Surrogate-model predictions (not first-principles results).

With ML-DFT-r2SCAN, we obtain for Y2RhPd3Ge4 (P2/c) a formation energy of -0.83 eV/atom. Calculations on CaTi4Cr2Ag4PdPt4 (P21/c) with ML-DFT-r2SCAN yield a formation energy of -0.52 eV/atom. With ML-DFT-r2SCAN, we obtain for Sr4In3Ge (Pmm2) a formation energy of -0.59 eV/atom. Calculations on NiWGeO6 (P312) with ML-r²SCAN+U yield a formation energy of -1.85 eV/atom. With ML-DFT-r2SCAN, we obtain for CoAu3N (I41/amd) a formation energy of 0.21 eV/atom. Calculations on Ba6Al2Sb3MoO18 (Cc) with ML-DFT-r2SCAN yield a formation energy of -2.63 eV/atom. With ML-r²SCAN+D4, we obtain for Ti6MoSe14 (P63/m) a formation energy of -1.16 eV/atom. With ML-DFT-r2SCAN, we obtain for Ti3Zr2Al2Sn2 (P21/c) a formation energy of -0.47 eV/atom. Calculations on Rb2SnS3 (C2/m) with ML-r²SCAN+rVV10 yield a formation energy of -1.11 eV/atom. Calculations on Hf8GaGe7C (R3) with ML-DFT-r2SCAN yield a formation energy of -0.66 eV/atom. With ML-DFT-r2SCAN, we obtain for La12Cu5In (Immm) a formation energy of -0.15 eV/atom. With ML-DFT-r2SCAN, we obtain for L21 TbAg2In a formation energy of -0.43 eV/atom. With ML-r²SCAN+rVV10, we obtain for Cs2Ba3Dy6Bi3B3Se22 (P-1) a formation energy of -1.49 eV/atom. With ML-DFT-r2SCAN, we obtain for V2RhAu (P4/mmm) a formation energy of -0.25 eV/atom. With ML-r²SCAN+rVV10, we obtain for La4Ga4Te3Se7 (Pmn21) a formation energy of -1.47 eV/atom. With ML-DFT-r2SCAN, we obtain for CaLa3In2Sn3 (P-6m2) a formation energy of -0.81 eV/atom.